Properties predicted by machine learning for possibly hypothetical materials (not calculations)

formula & space group & case & method & formation enthalpy [eV] \\
\hline
tetragonal AgInGeTe4 & #82 & neutral missing Te atom, Te-rich & ML-DFT (r2SCAN) & 1.58 \\
BaCu2S2 & P-3m1 & neutral Ba vacancy, Ba-rich & ML-r²SCAN+rVV10 & 3.96 \\
GdSb3O9 & P21/m & neutral Sb vacancy, Sb-rich & ML-DFT (r2SCAN) & 10.72 \\
cubic Ti3Zn2O & #213 & neutral missing O atom, O-rich & ML-DFT (r2SCAN) & 6.22 \\
monoclinic Fr2SnTeS2 & #12 & neutral missing S atom, S-rich & ML-hybrid DFT (HSE06) & 1.54 \\
tetragonal KCsGeTe5 & #140 & neutral missing Te atom, Te-rich & ML-DFT (r2SCAN) & 0.59 \\
orthorhombic La2MgZnTe5 & #36 & neutral missing Te atom, Te-rich & ML-r²SCAN+rVV10 & 2.80 \\
rhombohedral Rh21Tc6Al25Si2 & #166 & neutral missing Rh atom, Rh-rich & ML-DFT (r2SCAN) & 1.12 \\